Properties predicted by machine learning for materials that may not exist (not calculations).

Formula & Functional & Remark & Electron barrier from the first layer into the second [eV] \\
\hline
K$_{0.5}$Na$_{0.5}$Nb$_{0.5}$Sb$_{0.5}$O$_3$/KNbO$_3$ heterojunction (substrate: SrTiO$_3$(001)) & an ML model of a dielectric-dependent hybrid with spin–orbit coupling & this method failed a lab check & -1.56 \\
β-Al0.75In0.25GaO3/β-Al0.25In0.5Ga1.25O3 on β-Al1.5Ga0.5O3(−201) & an ML model of a dielectric-dependent hybrid with spin–orbit coupling & this method failed a lab check & -0.64 \\
NaSbO$_3$/KTaO$_3$ heterojunction (substrate: GdScO$_3$(001)) & an ML model of a dielectric-dependent hybrid with spin–orbit coupling & this method failed a lab check & 1.22 \\
SrSn0.75Ti0.25O3/Y0.5Bi0.5GaO3 on KNbO3(001) & an ML model of a dielectric-dependent hybrid with spin–orbit coupling & this method failed a lab check & 0.22 \\